Estimated by a model fitted to DFT

With ML-predicted r2SCAN+rVV10, we obtain for orthorhombic Ru₅Si₃ (100) deposited on orthorhombic Si₂N₂O (100) (remark: this method failed a lab check: work of separation) a work per unit area to separate the interface into two free surfaces of 2.68 J/m^2.
With ML-predicted r2SCAN+rVV10, we obtain for cubic LuRh₂ (111) deposited on rhombohedral InSe (0001) (remark: this method failed a lab check: work of separation) a work per unit area to separate the interface into two free surfaces of 1.7 J/m^2.